Q: What does ML-r2SCAN give for MoNiIr in Imm2, orthorhombic?
A: The solar absorptivity of the opaque material is 33.4 %.

Q: What does ML-r2SCAN give for Sc4MnIn3 in P4/mmm, tetragonal?
A: The lowest of the three principal unscreened plasma energies is 2.45 eV.

Q: What does ML-r2SCAN give for MoP6 in C2/m, monoclinic?
A: The mass per unit volume is 3.98 g/cm^3.

Task: estimate the ML-r2SCAN result for La2Mn3Ni in P63/mmc.
Answer: −Re(ε)/Im(ε) at a wavelength of 633 nm 0.19